ML estimates for possibly hypothetical materials (not calculations).

Calculations on the Sc (0001)/1L BiOCl contact with ML-r2SCAN+rVV10 with HSE06 band edges (remark: this method failed a lab check) yield a Φ_Bn of 0.40 eV.